Estimated by a model fitted to DFT

Compound  Method  Work of separation W_sep [J m-2]
Nb (100) on top of Ta5Si3 (211)  ML-r²SCAN+rVV10  4.45